Task: estimate the ML-HSE06 + SOC result for the interface of GaSb0.375As0.625 with AlP0.3125As0.6875, pseudomorphic on In0.375Ga0.625As(001) (remark: this method failed a lab check).
Answer: conduction band offset ΔEc (positive if lower in the first layer) -0.02 eV

Q: What does ML-r²SCAN+rVV10 give for amorphous 32.5In2O3–49ZnO–18.5MgO (mol%) (remark: a learned potential made the glass)?
A: The density ρ is 6.05 g/cm3.

Q: What does ML-r2SCAN give for amorphous 58.9HfO2–35.8GeO2–5.3Ta2O5 (mol%) (remark: a learned potential made the glass)?
A: The zero-frequency dielectric constant is 14.1.

Q: What does ML-r²SCAN+U+rVV10 give for Cs2I6MnRb (space group Fm-3m, No. 225)?
A: The heat of formation is -1.25 eV/atom.

Q: What does ML-r2SCAN give for crystalline V3TiN4 on amorphous HfO2 with 4.5 O/nm² between them (remark: a learned potential made the glass; this method failed a lab check)?
A: The effective metal work function is 5.34 eV.

Q: What does ML-r²SCAN+rVV10 give for CuZn(110) on Al2SiO5(001) (andalusite structure) (remark: this method failed a lab check)?
A: The separation work is 0.79 J/m2.

Task: estimate the ML-r2SCAN result for Al7AsIn21P29 (space group I-42m, No. 121).
Answer: high-frequency dielectric constant 9.7

Q: What does ML-PBEsol give for the Cr3FeP4(010) surface (space group Pm, No. 6)?
A: The workfunction is 4.94 eV.

Task: estimate the ML-HSE06 result for the (14-50) surface of RbAsF6 (space group R-3) (from the bulk band edges).
Answer: ionisation energy 11.19 eV

Task: estimate the ML-HSE06 + SOC result for the interface of InP0.1875As0.8125 with Cd0.375Zn0.625S, pseudomorphic on Al0.625Ga0.375Sb(001) (remark: this method failed a lab check).
Answer: conduction band offset ΔEc (positive if lower in the first layer) 0.46 eV

Q: What does ML-r²SCAN+rVV10 with HSE06 band edges give for MgB4 (101) on a SnO2 (100) substrate?
A: The valence band offset ΔEv (positive if lower in the substrate) is 3.74 eV.

Task: estimate the ML-r2SCAN result for Pt3Ca on top of Al2O3 (remark: a learned potential made the glass).
Answer: work of adhesion Wad for rigid separation 1.74 J/m2

Q: What does ML-revTPSS give for GaGeMn2Ni6 (space group R-3m, No. 166)?
A: The predicted band-gap energy is 0.00 eV.

Q: What does ML-r²SCAN+rVV10 give for the AsTa2(101) surface (space group Fddd, No. 70)?
A: The workfunction is 4.11 eV.

Task: estimate the ML-r²SCAN+rVV10 result for C6H10N8O5 (space group P-1).
Answer: B0 19.0 GPa

Q: What does ML-r²SCAN+rVV10 give for Sc2SrTe4 (space group Pnma, No. 62)?
A: The effective mass (holes) is 0.43 m_e.

Q: What does ML-r2SCAN give for Nb5Cu4Zn (space group P4)?
A: The B0 is 168 GPa.

Task: estimate the ML-r²SCAN+U result for FFeO3Ti (space group Cc, No. 9) (remark: without LO-TO splitting).
Answer: maximum zone-center phonon frequency (no LO-TO splitting) 801 cm-1

Q: What does ML-r2SCAN give for a neutral boron vacancy defect in B2CrFe (space group Pmc21, No. 26) (in the boron-rich limit)?
A: The formation enthalpy is 1.22 eV.

Task: estimate the ML-r²SCAN+rVV10 result for Sn2Hg3Sb4Te6Pd30 (space group I4mm).
Answer: shear modulus 34.4 GPa

Q: What does ML-r²SCAN+rVV10 give for Ta2AgS4 (2L) (remark: this method failed a lab check)?
A: The work of adhesion (Wad) is 0.404 J/m2.

Q: What does ML-r2SCAN give for YbIr4Ge2P10 (space group C2/m)?
A: The room-temperature resistivity is 104 micro-ohm cm.

Q: What does ML-r²SCAN+rVV10 give for Cd2Cs2HgSTe3 (space group C2, No. 5) (temperature: 300)?
A: The isotropic average of the lattice thermal conductivity tensor at room temperature without isotopic disorder (phonon Boltzmann equation, r2SCAN meta-GGA) is 0.322 W/(m K).

Task: estimate the ML-r2SCAN result for amorphous 41.6Al2O3–54ZrO2–4.4Ta2O5 (mol%) (remark: a learned potential made the glass).
Answer: zero-frequency dielectric constant 14.8

Q: What does ML-HSE06 + SOC give for AlAs0.4375Sb0.5625/In0.75Al0.25As on InAs(001) (remark: this method failed a lab check)?
A: The conduction band offset ΔEc (positive if lower in the first layer) is -0.79 eV.

Task: estimate the ML-r²SCAN+rVV10 with HSE06 band edges result for BiOI monolayer supported on Cd (10-10) (remark: this method failed a lab check).
Answer: n-type Schottky barrier height -0.42 eV

Q: What does ML-r2SCAN give for a WC/diamond (001) stack?
A: The energy per unit interface area is 5.07 J/m2.

Q: What does ML-HSE06 give for BiCu2Ga2Ni13Rh8 (space group R3m, No. 160)?
A: The predicted band-gap energy is 0.00 eV.

Q: What does ML-r²SCAN+U give for the F3Fe3O5(010) surface (space group Cc, No. 9) (from the bulk band edges)?
A: The ionisation energy is 7.52 eV.

Task: estimate the ML-r2SCAN result for Ir3Mg on top of HfSiO4, with 7 interfacial O atoms per nm² (remark: a learned potential made the glass; this method failed a lab check).
Answer: effective metal work function 4.91 eV

Q: What does ML-r²SCAN+rVV10 with HSE06 band edges give for the ScAl3 (110)/NaAlF4 (010) interface (remark: this method failed a lab check)?
A: The n-type Schottky barrier height is 1.43 eV.

Task: estimate the ML-r2SCAN result for Al2Au5Zn2 (space group C2/m, No. 12).
Answer: ωp 6.56 eV